| Compound | Space group | Theory | Electron-phonon resistivity at 300 K [uOhm cm] |
|---|---|---|---|
| EuCo5 | Pnma | ML-PBEsol with spin–orbit coupling | 30 |
| La2N | R-3m | ML-r²SCAN | 78 |
| Y2Fe3Ir | R-3m | ML-r²SCAN | 33 |
| Pr12Cr6Ge | Im-3 | ML-r²SCAN | 228 |
| NaPrCu2Al2 | P4/mmm | ML-r²SCAN | 23 |
| ZrCo2 | Fd-3m | ML-r²SCAN | 34 |
| RbRh2P2 | I4/mmm | ML-r²SCAN | 20 |
| YAlIn2 | Cmcm | ML-r²SCAN | 24 |
| CaCoP | Pnma | ML-r²SCAN | 79 |
| Ti2InTa2CuMg2 | P-4m2 | ML-r²SCAN | 56 |
| ordered Hf0.5Zr0.5In2Pd2 | P21/m | ML-r²SCAN | 33 |
| Zn2O | P42/mmc | ML-GGA-PBEsol | 22 |